Estimates, from a fitted model

Columns: ML-estimated volume per atom V₀ [Å³]; ML-estimated melting point [kelvins]; ML-estimated Debye temperature [K]; ML-estimated enthalpy of formation [eV/at.]; ML-estimated thermal conductivity [W/(m K)]
SrCu4Sn2 = 18.45 1149 263 -0.25 23.8
Mn2Er3O9 = 11.45 1961 457 -3.00 2.88
V4BaK2O12 = 16.74 1106 307 -2.56 1.50
CaRb2P2O7 = 15.49 1369 379 -2.84 1.42
LiSrAs3O9 = 12.98 1209 397 -1.95 1.94
CsPrZnSe3 = 31.3 1427 173 -1.63 0.79
Na3KSe2 = 27.4 1170 255 -1.26 2.63
Ba3Ir3SO12 = 14.71 1403 280 -1.93 1.89
NiYbSi2 = 15.94 1597 371 -0.74 21.6
Nb0.33Ta0.67Se2 = 21.7 1608 206 -0.93 4.87
CuYH4BrO4 = 11.31 912 347 -1.66 2.28
Ta2CoSn3O9 = 13.58 1364 328 -2.16 1.36
CrNaLiO4 [Pna21, #33] = 13.15 919 400 -2.03 2.56
CrLiN2O7 = 11.09 742 399 -1.05 2.32
La4ZnH12C3N2O8 = 10.71 948 360 -1.54 1.60
LaGe3Mo = 19.47 1573 267 -0.56 4.69
Ta2Ag2P2S11 = 21.7 1100 211 -0.57 1.40
I3W [Cmcm, #63] = 34.6 858 113 -0.21 1.61
KAlMo2O8 = 15.67 1231 340 -2.36 2.85
Al3Sc2Mg6 [P-62m, #189] = 21.0 1076 432 -0.21 28.5
InCsO7 = 18.62 720 199 -0.67 1.38
Gd6Mg23 = 25.3 1023 283 -0.09 14.6
V6H5AlBr2O = 11.63 1190 403 -0.65 3.40
CuCoSc = 14.58 1200 335 -0.31 18.6
H9PtC3Cl3O2 = 11.98 370 219 -0.48 1.39
MoAlCeO6 = 12.67 1821 450 -2.97 3.07
MnPAu = 16.40 1194 240 -0.27 2.64
Au5BaO8F [Pbca, #61] = 15.18 1142 214 -0.75 2.92
NaLi2Al2B3O9 = 10.03 1261 603 -2.85 2.55
LaRe4Be2 = 15.64 2118 296 -0.11 12.7
InLaSrO4 = 15.03 2058 399 -2.95 2.30
MgLu2O4 = 12.90 2461 420 -3.62 4.52